Machine-learning estimates, not calculations

Task: estimate the estimated DFT-r2SCAN result for interstitial vanadium diffusion in zinc-blende cadmium(II) telluride (net charge 0).
Answer: migration barrier 0.72 eV

Task: estimate the surrogate DFT-r2SCAN result for Sr migration by the vacancy mechanism in TiN (space group Fm-3m) (rock-salt, on N's site, paired with a vacancy of N).
Answer: migration barrier 3.3 eV

Task: estimate the estimated DFT-r2SCAN result for Ge migration by the interstitial mechanism in SnO2 (space group P42/mnm) (rutile, charge +2).
Answer: migration barrier 0.85 eV

Q: What does surrogate DFT-r2SCAN give for migration of the I_{O}–V_{O} pair in tetragonal stannous oxide (singly positive)?
A: The migration barrier is 2.15 eV.

Q: What does ML-estimated DFT-r2SCAN give for Nb migration by the vacancy mechanism in ZnTe (space group F-43m) (zinc-blende, on Zn's site, paired with a vacancy of Zn, charge +1)?
A: The migration barrier is 1.57 eV.

Task: estimate the ML-DFT-r2SCAN result for P migration by the vacancy mechanism in ZnSe (space group F-43m) (zinc-blende, on Se's site, paired with a vacancy of Se, charge 0).
Answer: migration barrier 2 eV

Q: What does estimated DFT-r2SCAN give for interstitial W (W_{i}) diffusion in zinc-blende gallium(III) arsenide (triply positive)?
A: The migration barrier is 1.61 eV.

Task: estimate the ML-DFT-r2SCAN result for migration of the C_{N}–V_{N} pair in orthorhombic disilicon dinitride oxide (net charge 0).
Answer: migration barrier 4.47 eV

Task: estimate the ML-estimated DFT-HSE06 result for migration of the W_{Ga}–V_{Ga} pair in zinc-blende gallium(III) phosphide (net charge 0).
Answer: migration barrier 2.55 eV

Q: What does ML-predicted DFT-r2SCAN give for migration of the Co_{C}–V_{C} pair in 4H-carborundum (singly positive)?
A: The migration barrier is 5.2 eV.

Q: What does ML-DFT-HSE06 give for Ta migration by the interstitial mechanism in Al2O3 (space group R-3c) (corundum, charge +3)?
A: The migration barrier is 3.46 eV.

Task: estimate the estimated DFT-HSE06 result for interstitial Ta (Ta_{i}) diffusion in rhombohedral lanthanum aluminum oxide (singly positive).
Answer: migration barrier 1.6 eV